According to ML-r2SCAN, Pb<sub>10</sub>Pd<sub>2</sub>Y<sub>3</sub> (P-31m) has a permittivity at 633 nm (ε1) of -12.5.

According to ML-r2SCAN, Hg<sub>3</sub>Pt<sub>4</sub>Mg (I4/mmm) has a permittivity at 633 nm (ε1) of -4.4.

According to ML-r2SCAN, AgMoHf (P4/nmm) has a permittivity at 633 nm (ε1) of 11.9.

At the ML-r2SCAN level, Cr<sub>3</sub>PrB<sub>2</sub> (C2) shows a permittivity at 633 nm (ε1) of 4.5.

According to ML-r2SCAN, GaAlTa<sub>7</sub>B<sub>8</sub> (P-6m2) has a permittivity at 633 nm (ε1) of 5.2.

At the ML-r2SCAN+rVV10 level, Mn<sub>3</sub>PtBa (Pmn2<sub>1</sub>) shows a permittivity at 633 nm (ε1) of 1.9.

At the ML-r2SCAN level, Au<sub>3</sub>W<sub>3</sub>PtLaC<sub>5</sub> (Pmm2) shows a permittivity at 633 nm (ε1) of 4.3.

At the ML-r2SCAN+rVV10 level, Nb<sub>2</sub>TaSe<sub>6</sub> (C2/m) shows a permittivity at 633 nm (ε1) of 0.5.

At the ML-r2SCAN level, Sc<sub>2</sub>Y<sub>2</sub>Zr<sub>3</sub> (C2/m) shows a permittivity at 633 nm (ε1) of -2.0.

At the ML-r2SCAN level, RhTa<sub>2</sub>CaBa (P4/mmm) shows a permittivity at 633 nm (ε1) of 2.9.

At the ML-r2SCAN+rVV10 level, Bi<sub>8</sub>Fe<sub>3</sub>Ca<sub>4</sub> (P-4m2) shows a permittivity at 633 nm (ε1) of -3.5.

At the ML-r2SCAN level, Pt<sub>8</sub>PdB<sub>5</sub> (C2/m) shows a permittivity at 633 nm (ε1) of 1.0.

According to ML-r2SCAN, ZnVZr<sub>2</sub>N (P4/mmm) has a permittivity at 633 nm (ε1) of 7.8.

At the ML-r2SCAN level, Ba2PdZn6Al (R-3m) shows a permittivity at 633 nm (ε1) of -7.5.

At the ML-r2SCAN level, ZrTi6Ir4PtAu5 (P-6m2) shows a permittivity at 633 nm (ε1) of 4.1.

According to ML-r2SCAN, Ga<sub>2</sub>Ti<sub>4</sub>Ba (P4<sub>2</sub>/mnm) has a permittivity at 633 nm (ε1) of 1.2.

At the ML-r2SCAN level, RuZrB<sub>4</sub> (Pbam) shows a permittivity at 633 nm (ε1) of 3.6.

At the ML-r2SCAN level, NiCu2Ti (P4/mmm) shows a permittivity at 633 nm (ε1) of 3.0.

According to ML-r2SCAN, IrTi<sub>4</sub>Rh<sub>5</sub> (I4/mmm) has a permittivity at 633 nm (ε1) of 10.0.

At the ML-r2SCAN level, CoRh<sub>3</sub>Mo<sub>2</sub> (P6<sub>3</sub>/mmc) shows a permittivity at 633 nm (ε1) of -5.8.

At the ML-r2SCAN level, Rh<sub>2</sub>Nb<sub>2</sub>Ti<sub>3</sub> (I4/mmm) shows a permittivity at 633 nm (ε1) of -8.3.

At the ML-r2SCAN+U level, CuMn<sub>4</sub>Pr<sub>2</sub>SrO<sub>10</sub> (Cm) shows a permittivity at 633 nm (ε1) of 3.0.

According to ML-r2SCAN, InFe<sub>2</sub>Sc<sub>2</sub> (C2/m) has a permittivity at 633 nm (ε1) of 0.0.

According to ML-r2SCAN, Al<sub>4</sub>Co<sub>5</sub>Fe (P4/mmm) has a permittivity at 633 nm (ε1) of 3.8.